Estimated by a model fitted to DFT

formula, system, theory, binding energy of the complex for Fermi energy at the conduction band edge (positive = bound) [eV]
c-BAs, complex formed by an As-on-B antisite defect and an Y-for-B substitution, estimated HSE06 hybrid DFT, 0.09